To the reader: each result here is what a machine-learned model estimates the named functional would give, not a calculation or measurement. Some random noise has been added.

Checked the ML-HSE06 full dissociation energy (cost of separating the cluster into a vacancy and individual dopants, all neutral) for a vacancy whose nearest neighbours include one N and one Sn in diamond cubic Si (Fd-3m) and got 3.3 eV.
As for an As–Ta defect pair (As(Ge)–Taᵢ) in α-Ge, the binding energy Eb (isolated defects minus complex) for neutral defects with ML-HSE06 comes out at about 0.5 eV.
Going by ML-r²SCAN+rVV10, the interfacial work of separation (both surfaces relaxed, impurity retained by the one that binds it more strongly) for the Mo(110)/V-terminated V3Si(001) interface after the addition of O at an areal density of 6.9 nm^-2 (remark: this method has passed no lab check, and failed one on pairs that react) should be 2.5 J m-2.
Note on the Cl_i defect at an interface site in the Ru/Si(110) stack (remark: an idealized interface): bulk-to-interface segregation energy with ML-r²SCAN is -1.82 eV.
Next is the NiAl(110)/N-terminated Ta2N(-12-11) interface with a sheet density of 2.9e14 C atoms per cm² (remark: this method has passed no lab check, and failed one on pairs that react), where ML-r²SCAN+rVV10 puts the work of separation after relaxation at 2.97 J m-2.
For the Fe_Mg–Fe_i center in MgO (Fm-3m), the binding energy Eb (neutral pair from neutral constituents, energy released on pairing) expected from ML-HSE06 is 2.5 eV.
In this work, the dopant segregation energy (best interface site relative to the semiconductor interior, negative if the interface is preferred) for a single Mg atom replacing Si at the boundary between Si(111) and a film of PdH (remark: an idealized interface) at the ML-r²SCAN level is -3.3 eV.
